Estimates for ideal, clean interfaces

Formula, Functional, Remark, Work of separation [J/m²]
ZnSiAs₂(101) [I4̄2d] on top of CdS(100) [F4̄3m], surrogate r2SCAN+rVV10, -, 0.8
FeSe₂(010) [Pnnm] on top of AlAsO₄(011̄2) [P3₁21], surrogate r2SCAN+rVV10, -, 0.69
Hf₅Al₃N(0001) [P6₃/mcm] on top of MoSi₂(110) [I4/mmm], surrogate r2SCAN+rVV10, -, 3.59
Cs(111) [Im3̄m] on top of CdS(0001)B [P6₃mc], surrogate r2SCAN+rVV10, this method failed a lab check: work of separation, 1.2
Ga(111) [Cmce] on top of WTe₂(001) [Pmn2₁], surrogate r2SCAN+rVV10, -, 0.57
Im-3m Fe(111) on Fd-3m Ti2C(111), surrogate r2SCAN+rVV10, -, 4.38
Bi(0001)/Li₂CO₃(001) interface, surrogate r2SCAN+rVV10, this method failed a lab check: a work of adhesion's change between two substrates, 0.25
ZrTe(101̄1) [P6̄m2] on top of Cu(110) [Fm3̄m], surrogate r2SCAN+rVV10, -, 2.81
ScNi₂(111) [Fd3̄m] on top of SiO₂(101) [P4₁2₁2], surrogate r2SCAN+rVV10, this method failed a lab check: work of separation, 3.52
Ag(100) [Fm3̄m] on top of Sc₂Te₃(001) [Fddd], surrogate r2SCAN+rVV10, this method failed a lab check: work of separation, 0.92
SrHfO₃(001) [Pnma] on top of PtAs₂(110) [Pa3̄], surrogate r2SCAN+rVV10, -, 1.29
K₂SnCl₆(100) [Fm3̄m] on top of ZnO₂H₂(001) [P2₁2₁2₁], surrogate r2SCAN+rVV10, -, 0.43
Sb(0001) [R3̄m] on top of HfB₁₂(100) [Fm3̄m], surrogate r2SCAN+rVV10, -, 1.02
LaRh₂(100) [Fd3̄m] on top of W(100) [Pm3̄n], surrogate r2SCAN+rVV10, -, 4.64
VP(101̄0) [P6₃/mmc] on top of BaAg₂(112) [Imma], surrogate r2SCAN+rVV10, -, 1.57
Ti(101̄0) [P6₃/mmc] on top of FeNi(001) [P4/mmm], surrogate r2SCAN+rVV10, -, 4.88
AgMg(110)/B-terminated ZrB₂(0001) interface, surrogate r2SCAN+rVV10, "this method has passed no lab check, and failed one on pairs that react", 3.25
SrBi₂O₄(100) [C2/m] on top of ScTaO₄(110) [P2/c], surrogate r2SCAN+rVV10, -, 0.48
P-3m1 HfSe2(0001) on I41/a CaMoO4(112), surrogate r2SCAN+rVV10, -, 0.25
Ti₃InN(111) [Pm3̄m] on top of SiC(111)B [F4̄3m], surrogate r2SCAN+rVV10, this method failed a lab check: work of separation, 4.56
Ga(010)/Zr-terminated Zr₂SnC(0001) interface, surrogate r2SCAN+rVV10, "this method has passed no lab check, and failed one on pairs that react", 3.56
Pm-3m NdHg(110) on R-3m NaScO2(10-11), surrogate r2SCAN+rVV10, this method failed a lab check: work of separation, 1.24
Ir(111) [Fm3̄m] on top of BiI₃(0001) [R3̄], surrogate r2SCAN+rVV10, this method failed a lab check: work of separation, 0.66
SmSI(0001) [R3̄m] on top of RbTmS₂(101̄4) [R3̄m], surrogate r2SCAN+rVV10, -, 0.26